Learned estimates of DFT results for possibly hypothetical materials (not calculations):

[ML-DFT (r2SCAN)] Er2Pt on a Ge(110) substrate: specific interfacial energy = -0.56 J/m^2
[ML-DFT (r2SCAN)] crystalline IrNi gate electrode on amorphous Al2O3 (remark: a learned potential made the glass; this method failed a lab check): metal gate effective work function = 5.13 eV
[ML-DFT (r2SCAN)] Cu (Fm-3m), dilute Si solute: heat of solution with respect to the pure elemental solute = -0.22 eV
[ML-DFT (r2SCAN)] Cs2PtI4Cl2 (P42/mnm): bulk elastic modulus = 11.3 GPa
[ML-DFT (r2SCAN)] WIr3 on a GaN(0001) substrate: specific interfacial energy = 1.91 J/m^2
[ML-r²SCAN+D4] TbPO3 (P21/c), (010) surface plane (remark: 4f levels left out): ionization potential = 5.75 eV
[ML-DFT (r2SCAN)] Cs3Bi2PO7 (I4/mmm): optical dielectric constant calculated with r2SCAN = 3.72
[ML-r²SCAN+rVV10 with HSE06 band edges] monolayer ZrSe2 on Au(100) (remark: this method failed a lab check): Schottky barrier height for electrons = 0.29 eV
[ML-r²SCAN+rVV10, quasi-harmonic to first order] BaYAu2Sb2 (P-3m1): r²SCAN orientation-averaged coefficient of linear thermal expansion at room temperature = 14.7 ppm/K
[ML-r²SCAN+U] Co6Sn3O7F17 (P212121): effective mass of a hole (m*h) = 21.4 m_0
[ML-DFT (r2SCAN)] Ni3Be gate electrode on amorphous SiO2 (remark: a learned potential made the glass; this method failed a lab check): metal gate effective work function = 4.40 eV
[ML-DFT (r2SCAN)] a-Co73P21Si6 (remark: a learned potential made the glass; the modulus is about 15% above a fully relaxed glass's): elastic modulus = 174 GPa
[ML-DFT (r2SCAN)] BaAgIn2 (R3m), (11-20) surface: specific surface energy = 0.60 J/m^2
[ML-r²SCAN with HSE06 band edges] platinum tetrafluoride (PtF4) (Fdd2), S_F (remark: further charges may be stable): (0/−) charge transition level above the VBM = 3.00 eV
[ML-DFT (r2SCAN)] largely disordered Hf3Ru gate electrode on amorphous ZrO2, interfacial oxygen 7 nm⁻² (remark: a learned potential made the glass): unrelaxed W_sep = 4.00 J/m^2
[ML-r²SCAN+U] titanium vanadium tungsten oxide (TiV2WO8) (P3): rigidity modulus = 93 GPa